Estimates, from a fitted model

compound | ML-estimated Debye temperature [K]
Hf0.66Ta0.34 (P63/mmc) 160
BAgSeO 190
YNiSn₃ 240
Sr₀.₂Sc₀.₈PtGe 280
NbVTiMo 340
LaRu₀.₁Os₃.₉Sb₁₂ (No. 204) 270
Ce₂Pb₃Ir 160
Eu0.67La0.33FeAs2 270
NaNi₂S₂ 310
Cu0.01Tb0.6Bi1.4Te2S 170
Co₂VB₃.₆Te₀.₄ 670
NaCu₃Mn₄O₁₂ (No. 204) 610
BaPrCuBO5 400
NaGaSe₂ 210
V₁.₇Ru₀.₃ (No. 221) 440
ErS₃ 260
Sc0.43V0.57N0.86O0.13 640
NbAlSb₂ 290
ZrPd₂Si 240
La2Ga6Co3Ni3 330
YbMg₂As₂ 310
Ba₃Sr₆Al₄Cu₆As₁₄ 270
CsSc₂Li₃Se₅ 250
LaSmAl₃ 320